Machine-learning estimates, not calculations

With estimated r2SCAN+rVV10, we obtain for tetragonal BaNb4O6(001) on top of hexagonal AuSn(10-10) a work of separation of 0.9 J/m².
Calculations on Fm-3m Ni(100) on I-43d Cu15Si4(100) with estimated r2SCAN+rVV10 yield a work of separation of 4 J/m².
Calculations on hexagonal NbAu2(11-20) on top of hexagonal NbN(10-10) with estimated r2SCAN+rVV10 yield a work of separation of 2.6 J/m².
Calculations on tetragonal WSi2(001) on top of cubic In2O3(100) with estimated r2SCAN+rVV10 (remark: this method failed a lab check: work of separation) yield a work of separation of 2 J/m².
With estimated r2SCAN+rVV10, we obtain for CsCl-type TiTc(111) on top of cubic CaF2(110) (remark: this method failed a lab check: work of separation) a work of separation of 1.2 J/m².
With estimated r2SCAN+rVV10, we obtain for hexagonal ScB2(10-11) on top of face-centered cubic Ag(100) a work of separation of 2.3 J/m².
With estimated r2SCAN+rVV10, we obtain for Fm-3m PbS(100) on R-3c IrF3(10-11) a work of separation of 1.7 J/m².
With estimated r2SCAN+rVV10, we obtain for NaCl-type ThSe(100) on top of rhombohedral PdCoO2(01-12) a work of separation of 3.1 J/m².
Calculations on orthorhombic BaI2(100) on top of rhombohedral NdAlO3(01-12) with estimated r2SCAN+rVV10 yield a work of separation of 0.9 J/m².
Calculations on face-centered cubic Au(110) on top of brownmillerite Ca2Al2O5(010) with estimated r2SCAN+rVV10 (remark: this method failed a lab check: work of separation) yield a work of separation of 1.1 J/m².
Calculations on cubic BaZrO3(100) on top of trigonal Li2CeP2(10-11) with estimated r2SCAN+rVV10 yield a work of separation of 0.9 J/m².
With estimated r2SCAN+rVV10, we obtain for monoclinic Ba2TiO4(10-1) on top of cubic CuCl(110) a work of separation of 0.7 J/m².
With estimated r2SCAN+rVV10, we obtain for cubic CaS(100) on top of tetragonal ZnSnAs2(110) a work of separation of 0.6 J/m².
With estimated r2SCAN+rVV10, we obtain for cubic ZnS(110) on top of trigonal CaMg2As2(0001) a work of separation of 0.8 J/m².
Calculations on body-centered cubic Na(100) on top of face-centered cubic Ag(111) with estimated r2SCAN+rVV10 yield a work of separation of 1 J/m².
Calculations on hexagonal Sr(10-10) on top of tetragonal LaOF(101) with estimated r2SCAN+rVV10 (remark: this method failed a lab check: work of separation) yield a work of separation of 0.8 J/m².